Estimates for ideal, clean interfaces

a CuS$_2$(100)/Sr$_3$As$_4$(110) junction was studied in estimated r²SCAN+rVV10 (remark: this method failed a lab check: work of separation), where its work of interfacial separation equals 0.98 J/m2. Within estimated r²SCAN+rVV10, Pna21 BiInO3(110) on P-1 Nb2Se9(001) is found to have a work of interfacial separation of 0.59 J/m2. a FeSe$_2$(101)/MgAl$_2$O$_4$(100) junction was studied in estimated r²SCAN+rVV10, where its work of interfacial separation equals 1.36 J/m2. Within estimated r²SCAN+rVV10, Pm-3m MgAu(111) on R-3m NaTlO2(10-14) (remark: this method failed a lab check: work of separation) is found to have a work of interfacial separation of 1.5 J/m2. Pm-3n V3Ge(100) on Pm-3m LuPd(100) was studied in estimated r²SCAN+rVV10, where its work of interfacial separation equals 3.48 J/m2. Within estimated r²SCAN+rVV10, a NdMg$_2$(111)/TbHg(100) junction is found to have a work of interfacial separation of 2.34 J/m2. Within estimated r²SCAN+rVV10, a TaN(10-10) [P-6m2]/MoSi$_2$(101) junction is found to have a work of interfacial separation of 2.28 J/m2. Within estimated r²SCAN+rVV10, an InN(0001)A/Ge$_2$Sb$_2$Te$_5$(0001) junction is found to have a work of interfacial separation of 0.98 J/m2. a MgB$_2$(10-10)/Dy(10-10) junction was studied in estimated r²SCAN+rVV10, where its work of interfacial separation equals 4 J/m2. P4/nmm TaMoN(001) on Fm-3m CeO2(110) was studied in estimated r²SCAN+rVV10 (remark: this method failed a lab check: work of separation), where its work of interfacial separation equals 1.86 J/m2. Within estimated r²SCAN+rVV10, a hexagonal C(0001)/BaF$_2$(110) junction (remark: this method failed a lab check: work of separation) is found to have a work of interfacial separation of 0.28 J/m2. Within estimated r²SCAN+rVV10, a Ti$_2$AlN(0001)/HfMo$_2$(110) junction is found to have a work of interfacial separation of 4.32 J/m2. Within estimated r²SCAN+rVV10, a SrMg(100)/6H SiC(10-10) junction (remark: this method failed a lab check: work of separation) is found to have a work of interfacial separation of 3.08 J/m2. a Ta$_2$B(001)/Hf$_3$Ge$_2$(100) junction was studied in estimated r²SCAN+rVV10, where its work of interfacial separation equals 3.83 J/m2. Within estimated r²SCAN+rVV10, a ScPt$_3$(110)/InTe(110) junction is found to have a work of interfacial separation of 2.6 J/m2. Within estimated r²SCAN+rVV10, a HfIr$_3$(100)/MoB$_2$(10-14) junction is found to have a work of interfacial separation of 4.67 J/m2. a Pt$_2$Si(112)/AgAlO$_2$(10-10) junction was studied in estimated r²SCAN+rVV10 (remark: this method failed a lab check: work of separation), where its work of interfacial separation equals 1.12 J/m2. Within estimated r²SCAN+rVV10, a Mo(100)/Mo$_2$N(101) junction is found to have a work of interfacial separation of 5.46 J/m2. a V$_2$B$_3$(010)/BaZrO$_3$(100) junction was studied in estimated r²SCAN+rVV10 (remark: this method failed a lab check: work of separation), where its work of interfacial separation equals 3.9 J/m2. Within estimated r²SCAN+rVV10, Pm-3m LuMg(110) on Im-3m Ta(110) is found to have a work of interfacial separation of 3.15 J/m2. Within estimated r²SCAN+rVV10, a TaNi$_3$(010)/Co$_2$B(110) junction is found to have a work of interfacial separation of 4.97 J/m2. an In(110)/CaI$_2$(0001) junction was studied in estimated r²SCAN+rVV10 (remark: this method failed a lab check: work of separation), where its work of interfacial separation equals 0.23 J/m2. Within estimated r²SCAN+rVV10, a SrPd$_2$(100)/Cu$_2$CdSiTe$_4$(001) junction (remark: this method failed a lab check: work of separation) is found to have a work of interfacial separation of 1.38 J/m2. Within estimated r²SCAN+rVV10, Fm-3m Co2MnGa(110) on Pnma Ir2Si(100) is found to have a work of interfacial separation of 4.11 J/m2.